# Estimates from a network trained on simulations for possibly hypothetical materials

ML-r²SCAN run on crystalline WYN2 on amorphous Al2O3 (remark: a learned potential made the glass) finished: unrelaxed work of separation = 1.85 J/m²
ML-r2SCAN, from the Fermi surface run on orthorhombic NbCo4Ga3 (space group Pnna, #52) finished: mean plasma frequency = 2.78 eV
ML-HSE06 + spin-orbit coupling run on In0.375Al0.625As0.9375Sb0.0625/In0.3125Al0.3125Ga0.375P on GaAs(001) (remark: this method failed a lab check) finished: electron barrier from the first layer into the second = -0.04 eV
ML-DD-r2SCANH with spin-orbit coupling run on monoclinic ordered CrCd0.5Hg0.5O4 (space group Pc, #7) finished: estimated band gap = 4.10 eV
ML-r²SCAN run on trigonal Y3BeZn3CuSi9 (space group P-3m1, #164) finished: plasma frequency = 3.21 eV
ML-r2SCAN+rVV10 run on Fddd TiGe2(111) on F-43m CdS(110) (remark: this method failed a lab check) finished: work of separation = 0.65 J/m²
an ML model of a learned potential run on a-Te-Ge-Se-Sb (25 at.% Ge, 9 at.% Se and 2 at.% Sb, balance Te) finished: density = 5.22 g/cm³
ML-r2SCAN with HSE06 band edges run on LuSi/Ge (111) stack (remark: this method failed a lab check) finished: electron barrier = 0.43 eV
ML-r2SCANh run on hexagonal HgW2Se2S2 (space group P6_3/mmc, #194) finished: electronic permittivity = 11.2
ML-r2SCAN with HSE06's shift run on a-Te-Ga-Si-Sb (23 at.% Ga, 15 at.% Si and 13 at.% Sb, balance Te) (remark: a learned potential made the glass; this method failed a lab check) finished: estimated Tauc gap = 0.89 eV
ML-r²SCAN run on tetragonal CaCd4O5 (space group I4/m, #87) finished: static dielectric constant = 18.8
ML-r²SCAN run on LuW on an a-Al2O3 substrate (remark: a learned potential made the glass) finished: unrelaxed work of separation = 3.43 J/m²
ML-r2SCAN with HSE06 band edges run on triclinic Ca4TiN4 (space group P-1, #2), Bi-on-Ca substitution, at the chemical potential limit most favorable to the defect (remark: further charges may be stable) finished: formation energy with Fermi level in mid gap = 1.39 eV
an ML model of a dielectric-dependent hybrid + spin-orbit coupling run on β-Al0.75Ga1.25O3/β-Al1.5Ga0.5O3 on β-Al0.5In0.5GaO3(001) (remark: this method failed a lab check) finished: hole barrier from the first layer into the second = 0.25 eV
ML-r²SCAN run on cubic VCrPd (space group Pm-3m, #221) finished: plasma frequency = 3.79 eV
ML-r2SCAN+rVV10 run on two-layer NiS2 slab (remark: this method failed a lab check) finished: work of separation = 0.448 J/m²